rhombohedral Au6Rh3Sb3Sr3V2 (space group R-3m, No. 166) by ML-r2SCAN+rVV10 -> compression modulus 96 GPa
amorphous Al–Sn–O–N (27.7 at.% Al, 11.9 at.% Sn, 50.8 at.% O and 9.7 at.% N) by ML-r2SCAN+rVV10 (remark: a learned potential made the glass) -> density 4.49 g/cm3
cubic O2S2Ta2Zr (space group Pa-3, No. 205), (110)-oriented surface by ML-r²SCAN -> specific surface energy 1.04 J/m^2
rhombohedral GaO6Sc3 (space group R-3, No. 148) by ML-r²SCAN -> estimated energy band gap 5.04 eV
Ba3V2O8(0001) (R-3m) with an Au(110) (Fm-3m) overlayer by ML-r2SCAN+rVV10 (remark: this method failed a lab check) -> work of separation (WoS) 0.62 J/m^2
GaN–Cd0.0625Zn0.9375O heterointerface on ZnO(10−10) by ML-HSE06 + spin-orbit coupling (remark: this method failed a lab check) -> CBM of Cd0.0625Zn0.9375O relative to GaN -0.44 eV
AlAs(110) (F-43m) with an YSi2(103) (I41/amd) overlayer by ML-r2SCAN+rVV10 (remark: this method failed a lab check) -> work of separation (WoS) 0.87 J/m^2
Zr(0001) (P63/mmc) deposited on Cu2CdSiTe4(103) (I-42m) by ML-r2SCAN+rVV10 with HSE06 band edges (remark: this method failed a lab check) -> n-type SBH 0.66 eV
amorphous Si–Sr–Ta–O–N (26 at.% Si, 9.8 at.% Sr, 3.5 at.% Ta, 40.6 at.% O and 20 at.% N) by ML-HSE06 (remark: a learned potential made the glass) -> estimated bandgap energy with band tails included 3.89 eV
cubic HfPdSn (space group F-43m, No. 216) by ML-HSE06 -> electronic contribution to the dielectric constant 16.7
Ag(111) deposited on litharge-structured PbO(001) by ML-r2SCAN+rVV10 with HSE06 band edges -> n-type SBH 0.70 eV
orthorhombic BaLu2O4 (space group Cmcm, No. 63), O vacancy (v_O) diffusion, ion charge: -2, path: the easiest by ML-HSE06 on a learned potential's paths -> migration barrier Em 1.04 eV
La2BiO2(101) (I4/mmm) with a Rh(100) (Fm-3m) overlayer, lattice match 2 by ML-r2SCAN+rVV10 (remark: this method failed a lab check) -> work of separation (WoS) 2.21 J/m^2
amorphous Ta13.2Si13.2Al5.8O67.9 by ML-r2SCAN+rVV10 (remark: a learned potential made the glass) -> per-atom formation energy -3.00 eV/atom
Ba0.5Sr0.5TiO3–YScO3 heterointerface on PrScO3(001) by an ML model of a dielectric-dependent hybrid + spin-orbit coupling (remark: this method failed a lab check) -> CBM of YScO3 relative to Ba0.5Sr0.5TiO3 2.93 eV
amorphous La58Ta29Hf13 oxide by ML-r2SCAN+rVV10 (remark: a learned potential made the glass) -> Young's modulus (Y) 90 GPa
YSi2(103) (I41/amd) with a ZrRu(111) (Pm-3m) overlayer by ML-r2SCAN+rVV10 (remark: this method failed a lab check) -> work of separation (WoS) 4.03 J/m^2
ScAlN2 (space group Pna21) by ML-r²SCAN -> electronic dielectric permittivity εel (r2SCAN meta-GGA) 5.40
tetragonal AlCu2InTe4 (space group I-4, No. 82), Mg atom occupying a Cu lattice site by an ML model of the study of a defect (r2SCAN+rVV10, against HSE06's band edges) (remark: further charges may be stable) -> defect formation energy E_f (EF at midgap, most favorable chemical potentials) 0.68 eV
rhombohedral O28ReS4Sb5 (space group R3, No. 146) by ML-r2SCAN+rVV10 (remark: without LO-TO splitting) -> top zone-centre optical mode 1245 cm⁻¹
CaZr0.25Ti0.75O3–BiInO3 heterointerface on NdGaO3(001) by an ML model of a dielectric-dependent hybrid + spin-orbit coupling (remark: this method failed a lab check) -> CBM of BiInO3 relative to CaZr0.25Ti0.75O3 0.51 eV
Ca3In2Sb4 (space group Pnnm) by ML-r2SCAN+rVV10 -> effective mass of holes 0.260 m₀
monoclinic trizinc divanadate (space group C2/c, No. 15) by ML-r²SCAN -> rigidity modulus 29.5 GPa
hexagonal Au3GdO6 (space group P63mc, No. 186), (10-12)-oriented surface, from the bulk band edges by ML-r2SCAN+U -> ionization energy 6.78 eV
In0.8125Ga0.1875As–In0.1875Al0.8125As0.3125Sb0.6875 heterointerface on GaAs(001) by ML-HSE06 + spin-orbit coupling (remark: this method failed a lab check) -> VBM of In0.8125Ga0.1875As relative to In0.1875Al0.8125As0.3125Sb0.6875 -0.32 eV
Bi(01-12)–monolayer ZrSe2 interface by ML-r2SCAN+rVV10 -> energy per unit area to separate the interface into unrelaxed slabs 0.37 J/m^2
Ca/CdTe(001) contact by ML-r²SCAN -> areal energy density of the interface -3.67 J/m^2
interface between a-Hf0.6Nb0.4O1.34N0.57 and Si by ML-r2SCAN with hybrid band edges (remark: a learned potential made the glass; this method failed a lab check) -> CBM of Hf0.6Nb0.4O1.34N0.57 relative to Si 0.14 eV
perovskite CoF3Na, (102)-oriented surface by ML-r²SCAN -> specific surface energy 0.66 J/m^2
Si(110) (Fd-3m)/BaSrTi2O6(110) (I4mm) [perovskite (100)] heterojunction by ML-r2SCAN+rVV10 with HSE06 band edges -> VBM of Si relative to BaSrTi2O6 2.62 eV
orthorhombic HfS4Sr2 (space group Pbam, No. 55) by ML-r2SCAN+rVV10 -> compression modulus 62 GPa
rhombohedral C4CaHf3 (space group R-3m, No. 166) by ML-r²SCAN -> rigidity modulus 128 GPa